Properties predicted by machine learning (not simulated directly):

* KLi₄GeAs₃ (space group Pnma): ML-r2SCAN+rVV10 E_CB2 − E_CB1 0.04 eV
* Cu₇Ag₁₄Pd₂₁Au (space group Immm): ML-r2SCAN bulk-to-shear modulus ratio 3.52
* CaLu2O4 (space group Cmcm): ML-r2SCAN shifted to the HSE06 gap direct absorption edge (α = 1 μm⁻¹) 5.20 eV
* Bi₂₄ZrSb₇Se₄₈ (space group P1): ML-r2SCAN+rVV10 N(E_F) 0.138 per eV per atom
* ZnInAlGeN₄ (space group I4̄): ML-r2SCANh total magnetic moment per atom 0.000 μ_B/atom
* Te₃SO₈ (space group P1̄): ML-r2SCAN and r2SCAN+rVV10 ionic contribution to the dielectric constant 15.3
* GaP₀.₃₇₅Sb₀.₆₂₅/In₀.₁₂₅Ga₀.₈₇₅As interface on a (001) InP substrate: ML-HSE06 with spin–orbit coupling estimated band gap of the first layer 0.94 eV
* Ca₆GdSnN₃F₁₀ (space group P2₁): ML-r2SCAN frequency of the highest longitudinal optical (LO) mode at the Γ point 663 cm^-1